Machine-learning estimates, not calculations

At the estimated r2SCAN level, the Ge interstitial carrying total charge +4 in CdTe (zinc-blende) shows a rate-limiting migration barrier of 1.25 eV.

At the ML-predicted r2SCAN level, mobile interstitial Ni in the 0 charge state in SiGe in F-43m (ordered zinc-blende) shows a migration barrier of 0.46 eV.

According to ML-HSE06, Pt on Si's site next to Ti on C's site in 4H-SiC in P63mc (remark: shallow levels aren't counted) has a transition level above valence band (0/-1) of 1.72 eV.

According to estimated HSE06, the nearest-neighbour pair of the Sc monovacancy and C substituting for O in cubic Sc2O3 in Ia-3 (remark: shallow levels aren't counted) has a transition level for +1/0 relative to the VBM of 3.45 eV.